Surrogate-model predictions

[surrogate DFT-HSE06] sinoite (N₂OSi₂), Cd atom occupying a Si lattice site paired with a P atom occupying a Si lattice site: binding energy E_b for n-type limit, E_F = E_c (positive means attraction) = -1.65 eV
[estimated DFT-HSE06] CuAu-I ordered InGaAs2 [P-4m2], La on Ga's site next to P on In's site, an ordered alloy: binding energy E_b for La_Ga⁰ + P_In⁰ ⇌ (La_Ga–P_In)⁰ (positive means attraction) = 0.48 eV
[surrogate DFT-HSE06] 4H-CSi [P6₃mc], Ca atom occupying a C lattice site paired with a Ga atom occupying a Si lattice site: binding energy E_b for neutral pair from neutral constituents (positive means attraction) = 2.11 eV
[surrogate DFT-HSE06] anatase TiO2 [I41/amd], Sn on Ti's site next to interstitial C: binding energy E_b for Sn_Ti⁰ + Cᵢ⁰ ⇌ (Sn_Ti–Cᵢ)⁰ (positive means attraction) = 0.15 eV
[estimated DFT-HSE06] Ge, substitutional Ca paired with O at an interstitial site: binding energy E_b for neutral pair from neutral constituents (positive means attraction) = 1.03 eV
[estimated DFT-HSE06] alpha-quartz GeO2 [P3121], Nb on Ge's site next to P on Ge's site: binding energy E_b for Nb_Ge⁺ + P_Ge⁺ ⇌ (Nb_Ge–P_Ge)²⁺ (positive means attraction) = -0.39 eV
[surrogate DFT-HSE06] AlN, Fe atom occupying an Al lattice site paired with a N-site vacancy: binding energy E_b for neutral pair from neutral constituents (positive means attraction) = 2.61 eV
[ML-DFT-HSE06] A-type La₂O₃, C atom occupying a La lattice site paired with Cl at an interstitial site: binding energy E_b for C_La⁺ + Clᵢ⁺ ⇌ (C_La–Clᵢ)²⁺ (positive means attraction) = 0.98 eV